# Approximate values from a learned model for real and hypothetical materials (not simulated directly)

Formula & Symmetry & Functional & Light transmittance τ$_v$ of a 10 nm layer [%] \\
\hline
Cu$_7$SiRh$_3$ & I$\bar{4}$m2 & ML-r2SCAN meta-GGA & 24 \\
Pr$_6$AsP$_2$S$_3$ & C2/m & ML-r²SCAN+rVV10 & 72 \\
Y2Ca3Zn2 & R3m & ML-r2SCAN meta-GGA & 44 \\
Au$_4$Sn$_3$Ag$_{25}$Al$_2$Mg$_6$ & P2 & ML-r2SCAN meta-GGA & 31 \\
Bi$_2$HgPu & P4/nmm & ML-r2SCAN meta-GGA & 18 \\
Sn$_3$AuPd$_4$Sr$_2$ & P$\bar{4}$m2 & ML-r2SCAN meta-GGA & 45 \\
ZnCuIrY & F$\bar{4}$3m & ML-r2SCAN meta-GGA & 35 \\
GaIrPd & Cmcm & ML-r2SCAN meta-GGA & 25 \\
LaIr2Al10 & Cmcm & ML-r2SCAN meta-GGA & 14 \\
LiZn$_2$Pt$_9$ & P4/mmm & ML-r2SCAN meta-GGA & 17 \\
Zr4Ag3 & P63/m & ML-r2SCAN meta-GGA & 21 \\
Pt$_{14}$IrZn$_7$Zr$_9$ & Fm$\bar{3}$m & ML-r2SCAN meta-GGA & 30 \\